Learned estimates of DFT results for real and hypothetical materials (not simulated directly):

Calculations on amorphous Sb12Se88 with ML-r2SCAN+rVV10 (remark: a learned potential made the glass) yield a ΔEf of 0.0 eV/atom.
With ML-r2SCAN+rVV10, we obtain for non-crystalline Te-Se-Ti (36 at.% Se and 11 at.% Ti, balance Te) (remark: a learned potential made the glass) a ΔEf of -0.2 eV/atom.
Calculations on a-Fe-Zn-C (21 at.% Zn and 5 at.% C, balance Fe) with ML-DFT (r2SCAN) (remark: a learned potential made the glass) yield a ΔEf of 0.1 eV/atom.
Calculations on amorphous B82W9Ge9 oxide with ML-r2SCAN+rVV10 (remark: a learned potential made the glass) yield a ΔEf of -2.4 eV/atom.
Calculations on amorphous Cu52Fe29Mo19 with ML-DFT (r2SCAN) (remark: a learned potential made the glass) yield a ΔEf of 0.3 eV/atom.
With ML-r2SCAN+rVV10, we obtain for amorphous Si48Co44Zn8 oxide (remark: a learned potential made the glass) a ΔEf of -2.4 eV/atom.
With ML-r2SCAN+rVV10, we obtain for non-crystalline aluminum titanium lead oxide (Al0.86Ti0.09Pb0.05O1.52) (remark: a learned potential made the glass) a ΔEf of -3.2 eV/atom.
Calculations on amorphous Ta68Zr20N12 with ML-DFT (r2SCAN) (remark: a learned potential made the glass) yield a ΔEf of -0.2 eV/atom.
With ML-r2SCAN+rVV10, we obtain for amorphous La62Cu29Ge9 oxide (remark: a learned potential made the glass) a ΔEf of -3.0 eV/atom.
Calculations on non-crystalline zirconium barium hafnium oxide (Ba/(Zr+Ba+Hf) = 0.4, Hf/(Zr+Ba+Hf) = 0.19) with ML-r2SCAN+rVV10 (remark: a learned potential made the glass) yield a ΔEf of -3.5 eV/atom.
Calculations on amorphous Co44B24Fe32 with ML-DFT (r2SCAN) (remark: a learned potential made the glass) yield a ΔEf of 0.0 eV/atom.
With ML-r2SCAN+rVV10, we obtain for non-crystalline aluminum phosphorus oxide (P/(Al+P) = 0.35) (remark: a learned potential made the glass) a ΔEf of -2.9 eV/atom.